Estimated by a model fitted to DFT

At the estimated r2SCAN+rVV10 level, the Ti<sub>5</sub>Al<sub>2</sub>C<sub>3</sub>(0001) (R-3m)/NaLuS<sub>2</sub>(10-14) (R-3m) interface (remark: this method failed a lab check: work of separation) shows a W<sub>sep</sub> of 1.62 J/m2.
According to estimated r2SCAN+rVV10, Pm-3m HfIr3(111) on P6222 TaGe2(0001) has a W<sub>sep</sub> of 4.83 J/m2.
According to estimated r2SCAN+rVV10, the LaRu<sub>2</sub>(100) (Fd-3m)/BaO(100) (Fm-3m) interface (remark: this method failed a lab check: work of separation) has a W<sub>sep</sub> of 1.76 J/m2.
At the estimated r2SCAN+rVV10 level, the Pd<sub>2</sub>B(010) (Pnnm)/Ta<sub>2</sub>Ni(211) (I4/mcm) interface shows a W<sub>sep</sub> of 4.61 J/m2.
According to estimated r2SCAN+rVV10, the Sc<sub>2</sub>O<sub>2</sub>S(0001) (P6<sub>3</sub>/mmc)/CdSe(100) (F-43m) interface has a W<sub>sep</sub> of 0.4 J/m2.
According to estimated r2SCAN+rVV10, the SrMg<sub>2</sub>N<sub>2</sub>(0001) (P-3m1)/MgCl<sub>2</sub>(0001) (P-3m1) interface has a W<sub>sep</sub> of 0.35 J/m2.
According to estimated r2SCAN+rVV10, the Pt<sub>3</sub>Si(10-1) (C2/m)/SnO(001) (P4/nmm) interface (remark: this method failed a lab check: work of separation) has a W<sub>sep</sub> of 1.29 J/m2.
According to estimated r2SCAN+rVV10, the ZrRu(100) (Pm-3m)/Zr<sub>2</sub>Si(001) (I4/mcm) interface has a W<sub>sep</sub> of 5.39 J/m2.
According to estimated r2SCAN+rVV10, Pm-3m CoGa(111) on F-43m InP(111)A (remark: this method failed a lab check: work of separation) has a W<sub>sep</sub> of 2.94 J/m2.
According to estimated r2SCAN+rVV10, Fm-3m K2Se(110) on C2/c Nb2O5(100) has a W<sub>sep</sub> of 0.49 J/m2.
According to estimated r2SCAN+rVV10, P63/mcm Ti5Si3(10-11) on P63/mmc Hf(10-11) has a W<sub>sep</sub> of 3.78 J/m2.
At the estimated r2SCAN+rVV10 level, the YPt<sub>3</sub>(110) (Pm-3m)/Ba<sub>3</sub>P<sub>4</sub>(010) (Fdd2) interface (remark: this method failed a lab check: work of separation) shows a W<sub>sep</sub> of 2.78 J/m2.